Estimated by a model fitted to DFT

compound; method; remark; work of separation per unit area [J/m^2]
V3Si(100) deposited on NbAu2(11-20); surrogate r²SCAN+rVV10; -; 3.8
Pm-3m Cu3Au(110) on I4/m Ti5Te4(100); surrogate r²SCAN+rVV10; -; 1.1
P63/mmc Ti3Al(20-21) on P-6m2 NbN(10-10); surrogate r²SCAN+rVV10; -; 4.1
YbHg(100) deposited on TiAlN2(110) [rock salt (100)]; surrogate r²SCAN+rVV10; -; 1.2
Cu3TaTe4(110) deposited on TiCoSb(100); surrogate r²SCAN+rVV10; -; 1.2
CoSn2(101) deposited on triclinic HfZrO4(101) [baddeleyite (-101)]; surrogate r²SCAN+rVV10; this method failed a lab check: work of separation; 0.7
NdHg(110) deposited on ZrGe2(021); surrogate r²SCAN+rVV10; -; 2
Ru(10-11) deposited on SiO2(110) (I-42d); surrogate r²SCAN+rVV10; this method failed a lab check: work of separation; 1.8
NiTe2(0001) deposited on Pb(111); surrogate r²SCAN+rVV10; -; 0.8
P63/mmc Co(0001) on Cmcm TiSi2(010); surrogate r²SCAN+rVV10; -; 4.5
AcH2(111) deposited on LiPd(10-10); surrogate r²SCAN+rVV10; -; 2.3
ZnPtF6(12-32) deposited on Na2Se(111); surrogate r²SCAN+rVV10; -; 0.9
TiAl3(112) deposited on Sn(101); surrogate r²SCAN+rVV10; -; 1.7
I-42d CuGaSe2(101) on P21/c LaVO4(010); surrogate r²SCAN+rVV10; -; 0.4
Pm-3m ScPt(111) on Ibam SiS2(100); surrogate r²SCAN+rVV10; this method failed a lab check: work of separation; 0.6
Nb5Te4(100) deposited on Be(10-10); surrogate r²SCAN+rVV10; -; 0.7